To the reader: each result here is what a machine-learned model estimates the named functional would give, not a calculation or measurement. Some random noise has been added.

Here the sequential binding energy (energy with which the preformed neutral cluster holds one further neutral interstitial) for the N3V complex in α-germanium after capturing a single Li interstitial is given by ML-predicted HSE06 as 2.2 eV.
ML-predicted HSE06 predicts the binding energy (positive if they attract) (between neutral defects) for a defect pair of an Y substitutional and a vanadium substitutional in diamond cubic Si to be 3.6 eV.
Result for a scandium–barium defect pair (Scᵢ–Ba_Si) in diamond cubic silicon, ML-predicted HSE06 level, binding energy of the complex (neutral defects, energy released on pairing): about 2.41 eV.
For reference, the ML-predicted HSE06 E_bind (neutral defects, positive means attraction) for the In_Si-Vac_Si associate in zinc-blende SiGe (ordered arrangement of the alloy atoms) is 1.6 eV.
